# Estimates from a network trained on simulations for materials that may not exist

With ML-r2SCAN+rVV10, we obtain for trigonal N2 Sb3 Sr9 in No. 164 a R at λ = 650 nm of 16.8 %.
Calculations on monoclinic Bi2 Sb1 Sn1 Tl4 in No. 10 with ML-r2SCAN+rVV10 yield a R at λ = 650 nm of 80.0 %.
With ML-DFT (r2SCAN), we obtain for triclinic Ba1 Cu11 Ga6 Sr1 Zn3 in No. 2 a R at λ = 650 nm of 67.9 %.
With ML-r2SCAN+rVV10, we obtain for monoclinic Pd1 Sr4 Y8 Zn3 in No. 15 a R at λ = 650 nm of 54.4 %.
With ML-DFT (r2SCAN), we obtain for Ca4Y3Mg4Al2As7 in P4mm a R at λ = 650 nm of 30.7 %.
Calculations on orthorhombic Ag1 Al5 Ga4 in No. 47 with ML-DFT (r2SCAN) yield a R at λ = 650 nm of 89.7 %.
Calculations on monoclinic Pt1 Te6 Y2 in No. 12 with ML-r2SCAN+rVV10 yield a R at λ = 650 nm of 39.7 %.
With ML-r2SCAN+rVV10, we obtain for Ag2GaSbTe4 in P2/m a R at λ = 650 nm of 59.6 %.
Calculations on tetragonal Au3 Ru1 Y1 Zr1 in No. 99 with ML-DFT (r2SCAN) yield a R at λ = 650 nm of 50.9 %.
Calculations on cubic Ba2 Mg1 O6 Sb1 in No. 225 with ML-DFT (r2SCAN) yield a R at λ = 650 nm of 5.0 %.
With ML-DFT (r2SCAN), we obtain for orthorhombic Dy1 Ga2 Pd1 in No. 63 a R at λ = 650 nm of 55.8 %.
With ML-DFT (r2SCAN), we obtain for La5AgSn3 in I41/amd a R at λ = 650 nm of 49.8 %.
Calculations on hexagonal Al2 Au1 Ti3 in No. 194 with ML-DFT (r2SCAN) yield a R at λ = 650 nm of 54.2 %.
With ML-DFT (r2SCAN), we obtain for tetragonal Al1 Ca2 Ru1 in No. 123 a R at λ = 650 nm of 58.7 %.
Calculations on tetragonal Ag12 Au3 Ba8 La1 in No. 136 with ML-DFT (r2SCAN) yield a R at λ = 650 nm of 54.2 %.
With ML-DFT (r2SCAN), we obtain for Y5Hf2Ni6 in Fmmm a R at λ = 650 nm of 54.8 %.